Approximate values from a learned model for materials that may not exist (not first-principles results)

Crystal & Theory & Remark & Result \\
\hline
AlSiON glass (24.6 at.% Al, 15.1 at.% Si, 46.4 at.% O and 13.9 at.% N) & ML-DFT (r2SCAN) & a learned potential made the glass & predicted gap with tail states 3.50 eV \\
As–Sb–Se glass (34 at.% As, 10 at.% Sb and 56 at.% Se) & ML-hybrid DFT (HSE06) & a learned potential made the glass & predicted electronic gap not counting tail states 2.08 eV \\
amorphous As45S55 & ML-hybrid DFT (HSE06) & a learned potential made the glass & predicted electronic gap not counting tail states 2.58 eV \\
silicon yttrium lanthanum oxide glass (Y/(Si+Y+La) = 0.21, La/(Si+Y+La) = 0.05) & ML-DFT (r2SCAN) & a learned potential made the glass & predicted gap with tail states 4.67 eV \\